Approximate values from a learned model for materials that may not exist (not first-principles results)

ML-r2SCAN+rVV10 with HSE06 band edges run on Nb2GaC(0001)/CaWO4(001) stack (remark: this method failed a lab check) finished: φ_Bn = 0.91 eV